amorphous Al0.7B0.3N/4H-SiC insulator-semiconductor interface by ML-r²SCAN with hybrid band edges (remark: a learned potential made the glass; this method failed a lab check) -> conduction-edge offset (insulator relative to the semiconductor) 0.75 eV
orthorhombic CsMnO4 (cesium permanganate) [Pnma, No. 62], (100) face, from the bulk band edges by ML-HSE -> ionization energy 8.06 eV
a-SiBiON (33.2 at.% Si, 1.7 at.% Bi, 57.3 at.% O and 7.8 at.% N) by ML-r²SCAN+rVV10 (remark: a learned potential made the glass) -> mass per unit volume 2.61 g cm⁻³
monoclinic MgCo7SiAs3 [P2/m, No. 10] by ML-HSE -> predicted band gap Eg 0.00 eV
Pt3Sn (111) bonded to ε-TaN-structured TaN (10−11) by ML-r²SCAN+rVV10 (remark: this method failed a lab check) -> work of separation (WoS) 3.14 J m⁻²
Bi (0001) contact to single-layer GaTe by ML-r²SCAN+rVV10 with HSE06 band edges (remark: this method failed a lab check) -> Ec − EF at the interface 0.44 eV
IrO2 (110) contact to single-layer WSi2N4 by ML-r²SCAN+rVV10 -> energy per unit area to separate the interface into unrelaxed slabs 0.55 J m⁻²
orthorhombic MgAl2SiO6 [P2_12_12_1, No. 19] by ML-r²SCAN -> average LTC at 300 K excluding isotope scattering, from r2SCAN Boltzmann transport calculations 10.4 W/(m·K)